ML-r²SCAN+U gives CuV2(As2O7)2 (No. 14) a ρ of 4.12 g/cm³.